# Estimates from a network trained on simulations for materials that may not exist (not calculations)

In(110) deposited on CaAg(010) by ML-r²SCAN+rVV10 (remark: this method failed a lab check) => work per unit area to separate the interface into two free surfaces 1.48 J m-2